Calculated results with some random noise added

Q: What does approximate HSE06 give for C at an O site next to an extra, interstitial Cu atom in α-Al2O3 (remark: a level of C_O–Cu_i may be missing)?
A: The ε(0/-1) above the valence band maximum is 5.22 eV.

Q: What does approximate HSE06 give for substitutional In on the Ga site with the Be interstitial as its nearest neighbour in wurtzite GaN?
A: The binding energy of the neutral pair is 0.11 eV.

Q: What does approximate HSE06 give for the nearest-neighbour pair of N on the C sublattice and an interstitial C atom in diamond?
A: The charge-conserving binding energy for N_C(0) + C_i(-1) → N_C–C_i(-1) is 5.89 eV.

Q: What does approximate HSE06 give for substitutional germanium on the zirconium sublattice next to germanium at a zirconium site in baddeleyite (ZrO2)?
A: The (0/-2) level measured from the valence band maximum is 3.4 eV.

Q: What does approximate HSE06 give for the Sn_In-Zn_In complex in zinc-blende InP?
A: The binding energy (positive if they attract) (between neutral defects) is 1.81 eV.

Q: What does approximate HSE06 give for Al at a Ti site in anatase TiO2?
A: The 0/-1 level relative to the VBM is 0.79 eV.

Task: estimate the approximate HSE06 result for a complex of a H_i interstitial and an extra, interstitial O atom in crystalline InGaZnO4, with Ga and Zn ordered in rows.
Answer: binding energy (positive if they attract) (H_i(+1) + O_i(0) → H_i–O_i(+1)) 0.21 eV

Q: What does approximate HSE06 give for the V_O-H_i complex in ZrSiO4 (space group I41/amd) (remark: the atom fills the vacancy)?
A: The binding energy (positive if they attract) (v_O(0) + H_i(+1) → v_O–H_i(+1)) is 1.78 eV.